# Predictions of a model fitted to DFT for materials that may not exist

| Formula | Symmetry | Case | Functional | Remark | Result |
|---|---|---|---|---|---|
| radium platinum nickel nitride (Ra2PtNiN2) | Pmmm, orthorhombic | - | ML-r²SCAN | - | bulk resistivity at room temperature 9.5 μΩ cm |
| AgGa7Si8O28 | P1 | at 300 K | ML-r²SCAN | - | monoisotopic lattice thermal conductivity 5.6 W/m·K |
| cubic Cu$_{2}$O(110) deposited on cubic SnF$_{3}$(110) | - | - | ML-r2SCAN+rVV10 with HSE06 band edges | - | valence band offset of the film with respect to the substrate 2.04 eV |
| amorphous Si88Ca12 oxynitride with 26% N | - | - | ML-r2SCAN with HSE06's shift | a learned potential made the glass; this method failed a lab check | predicted optical band gap (Tauc) 5.61 eV |
| Si$_{7}$Mo (110) surface | P$\bar{4}$3m, No. 215 | - | ML-r²SCAN | - | γ$_{surf}$ 1.38 J m-2 |
| Cs$_{2}$CdU$_{3}$S$_{8}$ | R3m, No. 160 | - | ML-r2SCAN+rVV10 | - | m$_{e}$* 4.1 m_e |
| NaAlO2 | Fd-3m | neutral Na vacancy, Na-rich | ML-r²SCAN | - | ΔE$_{f}$ 4.21 eV |
| amorphous As26Sb6Se25Te43 | - | - | an ML model of a learned potential | - | density 5.16 g/cm^3 |